orthorhombic Y2Ni2Au [Immm] by ML-DFT (r2SCAN) → Im ε_inter at ħω = 1.25 eV 26.6
Ti4Cu15Si3Ag3 [Pmma] by ML-DFT (r2SCAN) → bulk modulus under hydrostatic loading 150 GPa
tetragonal MoGa8 [I4/mmm] by ML-DFT (r2SCAN) → P-wave velocity V_P 4.19 km s⁻¹
orthorhombic BaBe6Si6 [Immm] by ML-DFT (r2SCAN) → volume-normalised absorption cross-section of a small spherical particle in water over 700–1350 nm 4.48 μm²/μm³